Surrogate-model predictions for known or invented materials (not simulated directly):

When hexagonal MnNa7As11 [P6_3/mcm] is calculated with ML-r²SCAN, the C44 is 9.0 GPa.
We ran ML-r²SCAN on monoclinic RuZr2Ge2 [C2/m] and found that its C44 is 88.8 GPa.